* orthorhombic Ba2LaInTe5 (010) surface [Cmc21], from the bulk band edges: ML-HSE electron affinity χ 4.3 eV
* rhombohedral SrAl2Sb2O7 [R32], absolute temperature 300 K: ML-r²SCAN Wigner coherence term as a percentage of total κL 5
* rhombohedral CsSmO2 (10-14) surface [R-3m], from the bulk band edges: ML-r2SCAN+rVV10 (remark: 4f levels left out) electron affinity χ 0.5 eV
* Nb3Rh2Ir [Cmmm]: ML-r²SCAN LSPR quality factor −ε′/ε″ (λ = 633 nm) 0.0